Estimates, from a fitted model

For each compound: ML-estimated melting point T_m [K]; ML-estimated formation enthalpy [eV/atom]
Ta$_{2}$S$_{5}$ (P2/m, #10) = 1386, -1.00
Ba$_{3}$Y$_{7}$AgTe$_{14}$ = 1616, -1.66
Fe$_{2}$Cu = 1344, 0.09
Rb2PdBr4 = 738, -1.41
Rh$_{2}$Zr = 2001, -0.68
NbGa$_{2}$ = 1576, -0.32
Cu$_{2}$RuSe$_{4}$ (Pnma, #62) = 966, -0.28
Cs$_{2}$Er$_{2}$SiTe$_{2}$S$_{4}$ = 1417, -1.62
Br22Cs3Ga6Li = 552, -1.36
LiAlS$_{2}$ = 1498, -1.50
Ba$_{6}$TaNi$_{3}$F$_{23}$ = 1320, -3.54
CaScO$_{3}$ (Pnma, #62) = 2066, -3.34
C1 O4 Os1 = 1122, -1.18
K$_{3}$Sr$_{3}$GaI$_{12}$ = 731, -1.59
Li$_{2}$Hg (P6$_{3}$/mmc, #194) = 689, -0.34
YHo2Sb3 = 2329, -1.25